Approximate values from a learned model for possibly hypothetical materials (not calculations):

a WIr₃/β-Ga₂O₃(001) stack was studied in ML-r2SCAN, where its interfacial energy γ equals 2.64 J/m2.